Surrogate-model predictions

We ran surrogate r2SCAN meta-GGA on Ge migration by the interstitial mechanism in GaAs (space group F-43m) (zinc-blende, charge -2) and found that its migration barrier is 0.97 eV.

When P incorporated on the Hf sublattice next to P incorporated on the O sublattice in o-hafnium dioxide (space group Pca21) is calculated with surrogate HSE06 hybrid DFT, the binding energy Eb (isolated defects minus complex) for P_{Hf}• + P_{O}• -> (P_{Hf}-P_{O})•• is 1.9 eV.

We ran surrogate HSE06 hybrid DFT on Pd migration by the interstitial mechanism in BN (space group P63/mmc) (hexagonal, charge +1) and found that its migration barrier is 0.22 eV.

We ran ML-predicted r2SCAN meta-GGA on As interstitial migration in 4H-carborundum (q = -1) and found that its migration barrier is 1.9 eV.

We ran ML-predicted HSE06 hybrid DFT on F incorporated on the O sublattice next to interstitial N in sapphire (aluminium oxide) and found that its binding energy Eb (isolated defects minus complex) for F_{O}• + N_{i}• -> (F_{O}-N_{i})•• is -0.13 eV.

We ran ML-predicted HSE06 hybrid DFT on Hf incorporated on the Si sublattice next to interstitial Fe in α-quartz silicon(IV) oxide (remark: shallow levels aren't counted) and found that its trap level Et − Ev (0/+1) is 4.14 eV.

When As incorporated on the N sublattice next to Ca incorporated on the Si sublattice in β-trisilicon tetranitride (space group P63/m) is calculated with ML-predicted HSE06 hybrid DFT (remark: shallow levels aren't counted), the trap level Et − Ev (0/+1) is 1.31 eV.

When Co migration by the interstitial mechanism in SiGe (space group F-43m) (ordered zinc-blende, charge 0) is calculated with surrogate r2SCAN meta-GGA, the migration barrier is 0.4 eV.

When Zr migration by the vacancy mechanism in GaN (space group P63mc) (wurtzite, on Ga's site, paired with a vacancy of Ga, charge -2) is calculated with ML-estimated HSE06 hybrid DFT, the migration barrier is 2.46 eV.

We ran ML-HSE06 hybrid DFT on S incorporated on the P sublattice next to W incorporated on the In sublattice in indium monophosphide (InP) (remark: shallow levels aren't counted) and found that its trap level Et − Ev (+1/+2) is 0.88 eV.

When substitutional Cl next to substitutional Sb in elemental silicon (Si) is calculated with estimated HSE06 hybrid DFT, the binding energy Eb (isolated defects minus complex) for Cl_{Si}• + Sb_{Si}• -> (Cl_{Si}-Sb_{Si})•• is 0.56 eV.

When B on Ga's site next to Ta on Ga's site in beta-Ga2O3 (space group C2/m) is calculated with estimated HSE06 hybrid DFT (remark: shallow levels aren't counted), the trap level Et − Ev (+1/+2) is 3.39 eV.

When C incorporated on the O sublattice next to Ga incorporated on the Mg sublattice in magnesium monoxide (MgO) is calculated with ML-HSE06 hybrid DFT (remark: shallow levels aren't counted), the trap level Et − Ev (+1/+3) is 1.8 eV.